Machine-learning estimates, not calculations

ML-estimated r2SCAN+rVV10 predicts that a film of P6_3/mmc VP(10-10) on Pm-3m Ti3AlN(100) has a W_sep of 2.93 J/m².

ML-estimated r2SCAN+rVV10 gives P-62m TaN(11-20) on P4/mmm MnPd(001) a W_sep of 3.31 J/m².

ML-estimated r2SCAN+rVV10 gives a film of Cmcm Pd3S(001) on Fm-3m RbI(100) (remark: this method failed a lab check: work of separation) a W_sep of 0.75 J/m².

ML-estimated r2SCAN+rVV10 gives a film of Fm-3m BaF2(110) on F-43m InAs(100) a W_sep of 0.6 J/m².

ML-estimated r2SCAN+rVV10 predicts that Pnnm CuSe2(101) on P63/mmc BaAgP(10-10) (remark: this method failed a lab check: work of separation) has a W_sep of 0.93 J/m².

ML-estimated r2SCAN+rVV10 predicts that Pm-3m Ni3Si(111) on Pm-3m SmRh(110) has a W_sep of 3.21 J/m².

ML-estimated r2SCAN+rVV10 predicts that a film of P6_3/mmc Nb2GaC(0001) on Pnma Cr3C2(001) has a W_sep of 5.04 J/m².

ML-estimated r2SCAN+rVV10 predicts that Pm-3m HoTl(100) on C2/m Nb6C5(110) has a W_sep of 3.65 J/m².